1. trigonal MgAl2C2 (space group P-3m1, no. 164), interstitial H (H_i), in the growth that favours it most: ML-r2SCAN with HSE06 band edges (remark: further charges may be stable) defect formation energy ΔHD,q (q = +1, EF = EV) 0.38 eV
2. tetragonal Mg2GeSiP4 (space group I-4, no. 82), N dopant on a P site (N_P), in the growth that favours it most: ML-r2SCAN with HSE06 band edges (remark: further charges may be stable) defect formation energy ΔHD,q (q = +1, EF = EV) 2.08 eV
3. SmZnAsO (space group P4/nmm), N on O's site, in the growth that favours it most: ML-r2SCAN with HSE06 band edges (remark: further charges may be stable) defect formation energy ΔHD,q (q = +1, EF = EV) 1.89 eV
4. AcAlN2 (space group Pmmn), interstitial N, in the growth that favours it most: ML-r2SCAN with HSE06 band edges (remark: further charges may be stable) defect formation energy ΔHD,q (q = +1, EF = EV) 2.11 eV
5. Sr6Y2Ga4O15 (space group C2), Mg on Y's site, in the growth that favours it most: ML-r2SCAN with HSE06 band edges (remark: further charges may be stable) defect formation energy ΔHD,q (q = +1, EF = EV) 0.84 eV
6. rhombohedral Tl2ScInS4 (space group R-3m, no. 166), Sn dopant on an In site (Sn_In), in the growth that favours it most: ML-r2SCAN+rVV10 with HSE06 band edges (remark: further charges may be stable) defect formation energy ΔHD,q (q = +1, EF = EV) -0.35 eV
7. orthorhombic Sr3In2P4 (space group Pnnm, no. 58), interstitial H (H_i), in the growth that favours it most: ML-r2SCAN+rVV10 with HSE06 band edges (remark: further charges may be stable) defect formation energy ΔHD,q (q = +1, EF = EV) 0.35 eV
8. tetragonal ScInHfS5 (space group I41/amd, no. 141), S-on-Sc antisite defect (S_Sc), in the growth that favours it most: ML-r2SCAN with HSE06 band edges (remark: further charges may be stable) defect formation energy ΔHD,q (q = +1, EF = EV) 0.80 eV
9. TbSF (space group No. 129), Co incorporated on the Tb sublattice, in the growth environment that most promotes this defect: ML-r2SCAN with HSE06 band edges (remark: further charges may be stable) defect formation energy ΔHD,q (q = +1, EF = EV) 2.00 eV
10. tetragonal GeS2 (space group I41/acd, no. 142), O dopant on a S site (O_S), in the growth that favours it most: ML-r2SCAN+rVV10 with HSE06 band edges (remark: further charges may be stable) defect formation energy ΔHD,q (q = +1, EF = EV) 0.43 eV
11. Sn2O(SO4) (space group P-421c), interstitial H, in the growth that favours it most: ML-r2SCAN with HSE06 band edges (remark: further charges may be stable) defect formation energy ΔHD,q (q = +1, EF = EV) -0.78 eV
12. IrRhAu2S2O2 (space group P-1), Au vacancy, in the growth that favours it most: ML-r2SCAN with HSE06 band edges (remark: further charges may be stable) defect formation energy ΔHD,q (q = +1, EF = EV) 0.94 eV